Estimated by a model fitted to DFT

ML-r²SCAN+rVV10 run on Pt(001) on W2C(101) (ζ-Fe2N structure) (remark: this method has passed no lab check, and failed one on pairs that react) finished: interfacial work of separation = 4.91 J/m²
ML-r²SCAN+rVV10 run on TaSb₂(201̄) (C2/m)/RhF₃(011̄2) (R3̄c) interface (remark: this method failed a lab check: work of separation) finished: interfacial work of separation = 1.55 J/m²
ML-r²SCAN+rVV10 run on CsS(101) (Immm)/ZrO₂(100) (P4₂/nmc) interface finished: interfacial work of separation = 0.89 J/m²
ML-r²SCAN+rVV10 run on PrCd(110) (Pm3̄m)/Nb₃B₂(100) (P4/mbm) interface finished: interfacial work of separation = 2.97 J/m²
ML-r²SCAN+rVV10 run on interface between Ba(110) and MoSi₂(001) (molybdenum disilicide type) (remark: this method has passed no lab check, and failed one on pairs that react) finished: interfacial work of separation = 2.17 J/m²
ML-r²SCAN+rVV10 run on ZrRu(100) (Pm3̄m)/ScCl₃(0001) (R3̄) interface (remark: this method failed a lab check: work of separation) finished: interfacial work of separation = 0.85 J/m²
ML-r²SCAN+rVV10 run on Ru(101̄0) (P6₃/mmc)/La₂BiO₂(103) (I4/mmm) interface finished: interfacial work of separation = 2.24 J/m²
ML-r²SCAN+rVV10 run on ZrH₂(101) (I4/mmm)/Sb(0001) (R3̄m) interface finished: interfacial work of separation = 0.86 J/m²
ML-r²SCAN+rVV10 run on Fm-3m ScSb(100) on Fd-3m SrPd2(100) finished: interfacial work of separation = 1.75 J/m²
ML-r²SCAN+rVV10 run on SrHg(100) (Pm3̄m)/TaON(111) (P2₁/c) interface (remark: this method failed a lab check: work of separation) finished: interfacial work of separation = 1.66 J/m²
ML-r²SCAN+rVV10 run on R-3c Ga2O3(10-11) on Cmcm SnSe(010) finished: interfacial work of separation = 0.59 J/m²
ML-r²SCAN+rVV10 run on ScB₁₂(111) (Fm3̄m)/LaAlO₃(0001) (R3̄c) interface (remark: this method failed a lab check: work of separation) finished: interfacial work of separation = 1.72 J/m²
ML-r²SCAN+rVV10 run on RuSb₂(110) (Pnnm)/Hf₂N₂S(0001) (P3̄m1) interface finished: interfacial work of separation = 0.6 J/m²
ML-r²SCAN+rVV10 run on Ti(0001) (P6₃/mmc)/La₂O₂S(011̄1) (P3̄m1) interface (remark: this method failed a lab check: work of separation) finished: interfacial work of separation = 1.94 J/m²
ML-r²SCAN+rVV10 run on HfIr₃(111) (Pm3̄m)/SrHg(110) (Pm3̄m) interface finished: interfacial work of separation = 2.5 J/m²
ML-r²SCAN+rVV10 run on I-43d Cu15Si4(100) on Fm-3m ZrN(100) finished: interfacial work of separation = 2.22 J/m²